Estimated by a model fitted to DFT

[ML-predicted r2SCAN+rVV10] orthorhombic MoGe₂(001)/tetragonal MgF₂(100) junction (remark: this method failed a lab check: work of separation): work of separation W_sep = 0.43 J m⁻²
[ML-predicted r2SCAN+rVV10] B2 PrCd(110)/tetragonal Nb₄O₅(100) junction: work of separation W_sep = 2.65 J m⁻²
[ML-predicted r2SCAN+rVV10] P63/mmc La(0001) on R-3m NaScO2(0001) (remark: this method failed a lab check: work of separation): work of separation W_sep = 1.04 J m⁻²
[ML-predicted r2SCAN+rVV10] Cmcm FeAl6(001) on I41md NbP(001): work of separation W_sep = 3.77 J m⁻²
[ML-predicted r2SCAN+rVV10] CuAu-I-type MnPt(110)/1T-PtTe₂(0001) junction: work of separation W_sep = 1.57 J m⁻²
[ML-predicted r2SCAN+rVV10] cubic LaCd(100)/trigonal Sc₂C(01-11) junction: work of separation W_sep = 1.57 J m⁻²
[ML-predicted r2SCAN+rVV10] cubic BaZrO₃(100)/α-NaFeO2-type KBiS₂(10-14) junction: work of separation W_sep = 1.28 J m⁻²
[ML-predicted r2SCAN+rVV10] C49 HfGe₂(010)/orthorhombic Ru₅Si₃(010) junction: work of separation W_sep = 3.43 J m⁻²
[ML-predicted r2SCAN+rVV10] cubic SrO(100)/cubic ZrO₂(110) junction: work of separation W_sep = 0.97 J m⁻²
[ML-predicted r2SCAN+rVV10] orthorhombic Ba₃P₄(010)/wurtzite-stannite Cu₂CdSiS₄(010) junction: work of separation W_sep = 0.69 J m⁻²
[ML-predicted r2SCAN+rVV10] D03 LaMg₃(110)/orthorhombic Zr₂Se(110) junction: work of separation W_sep = 1.99 J m⁻²
[ML-predicted r2SCAN+rVV10] rhombohedral Ba₂PCl(10-14)/cotunnite-type BaH₂(011) junction: work of separation W_sep = 0.61 J m⁻²
[ML-predicted r2SCAN+rVV10] I41md NbAs(001) on P4/mmm TiAl(001): work of separation W_sep = 4.21 J m⁻²
[ML-predicted r2SCAN+rVV10] orthorhombic SrSnO₃(010)/cubic RuSe₂(100) junction: work of separation W_sep = 1.36 J m⁻²
[ML-predicted r2SCAN+rVV10] tetragonal AgLaOS(102)/PbFCl-type NdSF(001) junction: work of separation W_sep = 1.2 J m⁻²
[ML-predicted r2SCAN+rVV10] Pm-3m HoRh(110) on Pa-3 MgSe2(110) (remark: this method failed a lab check: work of separation): work of separation W_sep = 2.46 J m⁻²